Machine-learning estimates, not calculations

wurtzite AlN (space group P63mc), Ca at an Al site paired with Sn at an Al site | estimated HSE06 | binding energy, neutral complex from neutral partners: 4.2 eV
monoclinic ZrO2, Se_O-W_Zr complex | estimated HSE06 (remark: shallow levels aren't counted) | transition level above valence band (+6/+4): 0.53 eV
HfZrO4 (space group Pc), Fe_Hf-W_Hf pair, an ordered alloy | estimated HSE06 (remark: shallow levels aren't counted) | thermodynamic +1/0 level above the valence band: 2.95 eV
rhombohedral LaAlO3 (space group R-3c), Ge substituting for Al immediately neighbouring Al substituting for La | ML-HSE06 (remark: shallow levels aren't counted) | transition level for -1/-2 relative to the VBM: 5.3 eV
zinc-blende CdTe, Na_Cd-W_Cd pair | estimated HSE06 | energy gain upon Na_Cd(-1) + W_Cd(0) → Na_Cd–W_Cd(-1): 0.07 eV
C (space group Fd-3m), nearest-neighbour configuration of a single N atom replacing C and an extra Li atom between lattice sites | ML-HSE06 | equilibrium binding energy at mid-gap: 0.92 eV
diamond cubic silicon, substitutional Al atom neighboring vanadium in an interstitial position | surrogate HSE06 | pairing energy (> 0 is attractive) for (Al$_{Si}$-vanadium$_{i}$)$^{0}$ from Al$_{Si}^{-}$ + vanadium$_{i}^{+}$: 0.71 eV
alpha-quartz GeO2 (space group P3121), nearest-neighbor pair of a Be atom at an interstitial site and substitutional Lu on the Ge sublattice | ML-predicted HSE06 (remark: shallow levels aren't counted) | distance of the +1/-1 level below the conduction band: 0.26 eV
cuprite Cu2O, interstitial Mo in the 0 charge state | ML-estimated r2SCAN | energy barrier for diffusion (excluding formation): 0.74 eV
wurtzite GaN, H interstitial in the first coordination shell of one Be atom in an interstitial position | estimated HSE06 | neutral-state association energy: 2.79 eV
SnO (space group P4/nmm), Si on interstitial sites with charge +2, tetragonal | ML-estimated HSE06 | activation energy for migration: 1.07 eV
ferroelectric orthorhombic HfO2, Ba on Hf's site next to Mg on Hf's site | ML-predicted HSE06 (remark: shallow levels aren't counted) | ε(-2/-4) measured down from the conduction band edge: 3.81 eV